These calculated values have been blurred a little, so none is exact

wurtzite GaN, C substituting for N adjacent to substitutional Mg on the Ga site by approximate HSE06 (remark: the host may rearrange around C_N(+3)) → defect-pair binding energy for C_N(+3) + Mg_Ga(-1) → C_N–Mg_Ga(+2) 2.01 eV
α-Al2O3, first-neighbour pair formed by Cl substituting for O and one C atom in place of a host Al atom by approximate HSE06 (remark: C_Al–Cl_O can rearrange into a lower defect) → charge-neutral pair binding energy 4.75 eV